Task: estimate the ML-r2SCAN with HSE06 band edges result for the point defect Ta_Th in I1 La3 O6 Th1 (Cmcm, no. 63) (at the chemical potential limit most favorable to the defect) (remark: further charges may be stable).
Answer: formation energy with Fermi level in mid gap 0.4 eV

Task: estimate the ML-r²SCAN result for Pd2 Ti3 V2 (C2/m, no. 12).
Answer: plasma frequency 2.3 eV